Estimates, from a fitted model

For each compound: ML-estimated lattice thermal conductivity κ_L [W/m·K]; ML-estimated formation enthalpy [eV/atom]; ML-estimated volume per atom [Å³]; ML-estimated Debye θ [K]
CoSnP2 (I-42d) 12.4 -0.29 17.42 400
Pb0.67Sn0.33S (Pnma) 0.69 -0.51 25.5 200
SnBeAs2 17.1 -0.19 21.8 350
Al4K6Si3As2P8 1.78 -0.67 24.6 280
Cs2Ti2O9 1.43 -1.99 17.11 270
Sc0.85Y0.15N 13.2 -2.11 11.73 790
CrYbLi6Sb5 1.36 -0.59 21.6 220
Cu2Si2Pt 3.23 -0.30 13.53 330
EuSi6Ru 4.58 -0.46 17.00 420
CuTeAs 4.24 -0.07 24.3 220
Ta0.7938Nb0.0162CuSb 1.91 -0.16 17.99 250
Mg3Si2P4 7.4 -0.62 20.1 470
PbMg4Ce7 (P-3m1) 1.82 -0.27 31.3 170
AlFe8 17.7 -0.07 12.11 430
RuGe0.32Sb2Te0.68 1.70 -0.28 23.3 260
GeBi3SbO7 0.82 -1.41 15.48 260